ML estimates for materials that may not exist (not simulated directly)

- BaCl5Y in Pna2_1, No. 33: ML-GW (G₀W₀@r²SCAN) predicted band gap 7.5 eV
- ZnS0.6875Te0.3125/AlAs0.875P0.125 on GaAs(001): ML-HSE06 with spin–orbit coupling (remark: this method failed a lab check) hole barrier from the first layer into the second 0.0 eV
- RuSb in P6_3/mmc, No. 194: ML-r²SCAN+rVV10 formation energy -0.1 eV per atom
- BiGe3LiS5 in R3m, No. 160, neutral sulfur-site vacancy (VS), S-rich growth conditions: ML-r2SCAN formation energy 1.6 eV